Task: estimate the ML-r2SCAN with HSE06 band edges result for a chromium monoboride/diamond(110) Schottky junction (remark: this method failed a lab check).
Answer: hole barrier 1.01 eV

Task: estimate the ML-r²SCAN result for monoclinic Tl3Tm5Ge [No. 12].
Answer: Young's modulus 89 GPa

Q: What does ML-r²SCAN give for triclinic Lu4Rb3CsO8 [No. 2]?
A: The zero point energy is 44.7 meV/atom.

Q: What does ML-r²SCAN give for ZrTiPt [Imma]?
A: The cohesive energy is 6.27 eV/atom.

Task: estimate the ML-r²SCAN result for Y2AuZn2P3 [P63/mmc].
Answer: interband ε2 (1 eV) 10.1

Q: What does ML-HSE06 give for the Fe_Zn defect in rhombohedral Al10ZnO16 [No. 160] (remark: further charges may be stable)?
A: The transition level below conduction band (0/-1) is 0.54 eV.

Q: What does ML-r²SCAN give for V2RhIr [P-1]?
A: The permittivity at 633 nm (ε2) is 42.5.

Q: What does ML-r2SCAN+U give for Ca2Co(SeO3)2Cl2 [P21/c]?
A: The elastic constant (C66) is 24.9 GPa.